Surrogate-model predictions

[ML-HSE06] wurtzite GaN, Be_{i}–Sn_{Ga} complex (remark: shallow levels aren't counted): (+1/+3) level relative to the valence band maximum = 2.64 eV
[ML-estimated HSE06] ferroelectric orthorhombic HfO2, V_{O}–W_{Hf} complex: pair binding energy (W_{Hf}′′′ + V_{O}′ ⇌ (W_{Hf}-V_{O})′′′′, positive = bound) = 1.78 eV
[ML-estimated r2SCAN] zinc-blende GaAs, interstitial Hf diffusion, 3+ charge state: migration barrier = 1.93 eV
[surrogate HSE06] zircon-type ZrSiO4, N_{O}–K_{Zr} complex (remark: shallow levels aren't counted): (−1/0) level relative to the valence band maximum = 2.3 eV
[ML-HSE06] rhombohedral AlLaO3, N_{i}–Ca_{La} complex: pair binding energy (Ca_{La}′ + N_{i}^•• ⇌ (Ca_{La}-N_{i})^•, positive = bound) = 0.92 eV
[estimated HSE06] Ge-I, F_{Ge}–As_{Ge} complex (remark: shallow levels aren't counted): (+1/+2) level relative to the valence band maximum = 0.19 eV
[ML-predicted r2SCAN] ZnTe (F-43m), Ga migration by the vacancy mechanism, zinc-blende, on Te's site, paired with a vacancy of Te, charge -1: migration barrier = 1.91 eV
[estimated HSE06] sinoite (Si2N2O), Sc_{Si}–K_{Si} complex: pair binding energy (K_{Si}^• + Sc_{Si}^× ⇌ (K_{Si}-Sc_{Si})^•, positive = bound) = 1.18 eV
[estimated HSE06] zircon-type HfSiO4, interstitial S diffusion, neutral charge state: migration barrier = 0.62 eV
[ML-predicted HSE06] rock-salt MgO, Y_{Mg}–La_{Mg} complex (remark: shallow levels aren't counted): (0/+1) level relative to the valence band maximum = 6.14 eV
[estimated r2SCAN] Al2O3 (C2/m), Ru migration by the interstitial mechanism, θ-phase, charge 0: migration barrier = 0.63 eV
[ML-predicted HSE06] ordered Hf0.5Zr0.5O2 (Pc, No. 7), O_{i}–V_{Zr} complex, ordered alloy structure: pair binding energy (Fermi energy at mid-gap, positive = bound) = 0.33 eV